Ca6Al2AuN (calcium aluminum gold nitride) [P2_1/c] | ML-r²SCAN | maximum plasma frequency: 2.4 eV
Ti2AlN MAX phase | ML-r²SCAN | maximum plasma frequency: 4.1 eV